formula, symmetry, system, theory, vacuum work function [eV]
rhombohedral Ti3Pd2Al2 intermetallic, R-3m, (0001) surface plane, ML-r²SCAN, 3.91
orthorhombic Nb5Cu4Si4 (niobium copper silicide), Cmcm, (130) surface plane, ML-r²SCAN, 4.45
trigonal Zr2PdZn6 intermetallic, P-3m1, (0001) surface plane, ML-r²SCAN, 4.30
rhombohedral GdNbTe2 (gadolinium niobium telluride), R-3m, (10-14) surface plane, ML-r²SCAN, 3.44